# Properties predicted by machine learning for materials that may not exist (not simulated directly)

ML-DFT-r2SCAN predicts that the (2 0 -1) face of MoCrGe6 (C2/m) has a γ_surf of 1.0 J m⁻².
ML-r²SCAN+rVV10 with HSE06 band edges gives I4/mcm Cr5B3(001) on R-3m SrZrN2(10-14) (remark: this method failed a lab check) a Φ_Bn of -0.2 eV.
an ML model of a dielectric-dependent hybrid + SOC predicts that β-AlIn0.25Ga0.75O3/β-AlGaO3 on β-AlGaO3(001) (remark: this method failed a lab check) has a band offset CBM(β-AlGaO3) − CBM(β-AlIn0.25Ga0.75O3) of 0.5 eV.
ML-r²SCAN+rVV10 gives glassy Ba5P78Te17 (remark: a learned potential made the glass) an elastic modulus of 29 GPa.